{"compound": "NiSi2(111) contact to ML α-In2Se3 (tetrahedral In down)", "method": "ML-r2SCAN+rVV10", "work per unit area to rigidly separate the interface [J m-2]": 0.29}
{"compound": "Ag(111) contact to ML ZrSe3", "method": "ML-r2SCAN+rVV10", "work per unit area to rigidly separate the interface [J m-2]": 1.15}
{"compound": "PtTe contact to ML MoTe2", "method": "ML-r2SCAN+rVV10", "work per unit area to rigidly separate the interface [J m-2]": 0.35}
{"compound": "HfSiS contact to ML TiS3", "method": "ML-r2SCAN+rVV10", "work per unit area to rigidly separate the interface [J m-2]": 0.33}
{"compound": "monolayer TiS3 on Hf(0001)", "method": "ML-r2SCAN+rVV10", "work per unit area to rigidly separate the interface [J m-2]": 6.54}
{"compound": "Cu(111) contact to ML SnS", "method": "ML-r2SCAN+rVV10", "work per unit area to rigidly separate the interface [J m-2]": 1.05}
{"compound": "Ti2CCl2 contact to ML Bi2Se3", "method": "ML-r2SCAN+rVV10", "work per unit area to rigidly separate the interface [J m-2]": 0.24}
{"compound": "Ru(11-20) contact to ML InSe", "method": "ML-r2SCAN+rVV10", "work per unit area to rigidly separate the interface [J m-2]": 4.27}
{"compound": "TiN(100) contact to ML MoSi2N4", "method": "ML-r2SCAN+rVV10", "work per unit area to rigidly separate the interface [J m-2]": 0.53}
{"compound": "Hf(0001) contact to ML GeSe", "method": "ML-r2SCAN+rVV10", "work per unit area to rigidly separate the interface [J m-2]": 4.47}
{"compound": "Al(110) contact to ML GeS", "method": "ML-r2SCAN+rVV10", "work per unit area to rigidly separate the interface [J m-2]": 1.12}
{"compound": "monolayer MoSSe (S side down) on Ti3C2Cl2", "method": "ML-r2SCAN+rVV10", "work per unit area to rigidly separate the interface [J m-2]": 0.29}
{"compound": "PdBi2 contact to ML SnSe", "method": "ML-r2SCAN+rVV10", "work per unit area to rigidly separate the interface [J m-2]": 0.46}
{"compound": "monolayer Bi2Te3 on Tl(10-10)", "method": "ML-r2SCAN+rVV10", "work per unit area to rigidly separate the interface [J m-2]": 0.45}
{"compound": "Bi(0001) contact to ML HfSe2", "method": "ML-r2SCAN+rVV10", "work per unit area to rigidly separate the interface [J m-2]": 0.29}
{"compound": "Td-WTe2 contact to ML arsenene", "method": "ML-r2SCAN+rVV10", "work per unit area to rigidly separate the interface [J m-2]": 0.26}
{"compound": "Cu(100) contact to ML MoSe2", "method": "ML-r2SCAN+rVV10", "work per unit area to rigidly separate the interface [J m-2]": 0.99}
{"compound": "Ru(10-10) contact to ML WSi2N4", "method": "ML-r2SCAN+rVV10", "work per unit area to rigidly separate the interface [J m-2]": 0.61}
{"compound": "VTe2 contact to ML HfSe2", "method": "ML-r2SCAN+rVV10", "work per unit area to rigidly separate the interface [J m-2]": 0.27}
{"compound": "Ni(111) contact to ML InSe", "method": "ML-r2SCAN+rVV10", "work per unit area to rigidly separate the interface [J m-2]": 1.01}
{"compound": "PtTe contact to ML GaSe", "method": "ML-r2SCAN+rVV10", "work per unit area to rigidly separate the interface [J m-2]": 0.28}
{"compound": "Rh(110) contact to ML HfS2", "method": "ML-r2SCAN+rVV10", "work per unit area to rigidly separate the interface [J m-2]": 2.09}
{"compound": "ZrN(100) contact to ML WSi2N4", "method": "ML-r2SCAN+rVV10", "work per unit area to rigidly separate the interface [J m-2]": 0.61}
{"compound": "Mg(0001) contact to ML GeS", "method": "ML-r2SCAN+rVV10", "work per unit area to rigidly separate the interface [J m-2]": 0.69}
{"compound": "Ta2Se contact to ML MoSSe (Se side down)", "method": "ML-r2SCAN+rVV10", "work per unit area to rigidly separate the interface [J m-2]": 0.34}
{"compound": "Pd(111) contact to ML MoSi2N4", "method": "ML-r2SCAN+rVV10", "work per unit area to rigidly separate the interface [J m-2]": 0.61}
{"compound": "NiAl(110) contact to ML SnSe", "method": "ML-r2SCAN+rVV10", "work per unit area to rigidly separate the interface [J m-2]": 1.24}
{"compound": "ZrSiSe contact to ML MoSe2", "method": "ML-r2SCAN+rVV10", "work per unit area to rigidly separate the interface [J m-2]": 0.29}
{"compound": "Mo(111) contact to ML WSi2N4", "method": "ML-r2SCAN+rVV10", "work per unit area to rigidly separate the interface [J m-2]": 0.47}
{"compound": "Ni(111) contact to ML phosphorene", "method": "ML-r2SCAN+rVV10", "work per unit area to rigidly separate the interface [J m-2]": 3.15}
{"compound": "NiSi2(111) contact to ML SnSe2", "method": "ML-r2SCAN+rVV10", "work per unit area to rigidly separate the interface [J m-2]": 0.91}
{"compound": "monolayer PtS2 on HfN(100)", "method": "ML-r2SCAN+rVV10", "work per unit area to rigidly separate the interface [J m-2]": 2.63}